Predictions of a model fitted to DFT for materials that may not exist.

Formula & Space group & Functional & Hole mass [m₀] \\
\hline
Fr2PbF4 & I4/mmm & ML-r²SCAN & 0.56 \\
monoclinic Rb8HfSc2Al6S19 & No. 9 & ML-r2SCAN+rVV10 & 6.2 \\
triclinic C30H14CuF8N4 & No. 2 & ML-r2SCAN+rVV10 & 11.0 \\
tetragonal ordered BeSe0.75S0.25 & No. 115 & ML-r2SCAN+rVV10 & 0.61 \\
orthorhombic V2O5 & No. 59 & ML-r2SCAN+rVV10 & 2.91 \\
rhombohedral AuOBr & No. 148 & ML-r²SCAN & 3.3 \\
tetragonal ThTe4 & No. 125 & ML-r2SCAN+rVV10 & 0.59 \\
triclinic CrIn2O2F8 & No. 2 & ML-r2SCAN+rVV10 & 9.2 \\
monoclinic NaSH·H2O & No. 12 & ML-r²SCAN & 4.5 \\
trigonal K6As4SeO10 & No. 157 & ML-r2SCAN+rVV10 & 5.5 \\
Ge(PoO3)2 & Pa-3 & ML-r²SCAN & 5.6 \\
monoclinic AcZrN3 & No. 8 & ML-r²SCAN & 1.05 \\
orthorhombic C5H6Br2Se5 & No. 29 & ML-r2SCAN+rVV10 & 3.8 \\
rhombohedral Ba2CaB6O12 & No. 167 & ML-r²SCAN & 3.3 \\
monoclinic Li3HoCl6 & No. 14 & ML-r2SCAN+rVV10 & 2.75 \\
rhombohedral CsTlPb(CO3)AtF & No. 160 & ML-r²SCAN & 0.97 \\
monoclinic LiNb13Tl2In2O37 & No. 4 & ML-r²SCAN & 8.0 \\
monoclinic Tl2HgCdInTa3O14 & No. 12 & ML-r2SCAN+rVV10 & 2.43 \\
triclinic C12H12La2S2O16 & No. 2 & ML-r2SCAN+rVV10 & 9.7 \\
Cs3K2TlF6 & C2/m & ML-r²SCAN & 4.6 \\
triclinic RbCa(N3)3·H2O & No. 2 & ML-r²SCAN & 8.8 \\
monoclinic Bi3AsS6 & No. 11 & ML-r2SCAN+rVV10 & 1.30 \\
Sb3H8ClNO2 & P21/c & ML-r2SCAN+rVV10 & 1.16 \\
monoclinic Li3ScSb2Te6 & No. 12 & ML-r2SCAN+rVV10 & 0.36 \\
rhombohedral AcCoH6 & No. 166 & ML-r²SCAN & 8.8 \\
triclinic CdGaCl4 & No. 2 & ML-r2SCAN+rVV10 & 5.3 \\
ZrSb(PO4)3 & R3c & ML-r²SCAN & 5.5 \\
triclinic Ca5Mo3O13 & No. 1 & ML-r2SCAN+U & 13.2 \\
monoclinic CoTiF6 & No. 12 & ML-r2SCAN+U & 26.0 \\
SbAgO4 & Cmmm & ML-r2SCAN+U & 2.04 \\
SrAgZrF7 & Pnma & ML-r²SCAN & 26.5 \\
InHfPSe6 & P-1 & ML-r2SCAN+rVV10 & 1.38 \\